ML estimates (not first-principles results).

ML-r2SCAN+rVV10 run on orthorhombic GeS(100) on tetragonal BaTiO3(210) (remark: this method failed a lab check) finished: ideal work of separation = 0.83 J/m2
ML-HSE06 with spin–orbit coupling run on junction between Si0.125Ge0.8125Sn0.0625 and Ge, (110) orientation, at the in-plane lattice constant of Si0.25Ge0.75 (remark: this method failed a lab check) finished: band offset CBM(Ge) − CBM(Si0.125Ge0.8125Sn0.0625) = 0.07 eV